Surrogate-model predictions

ML-predicted r²SCAN+rVV10 run on R-3m PtCoO2(11-20) on Fm-3m Al(100) finished: work of separation (WoS) = 3.43 J/m²
ML-predicted r²SCAN+rVV10 run on V3B2(110)/TaB2(0001) stack finished: work of separation (WoS) = 6.3 J/m²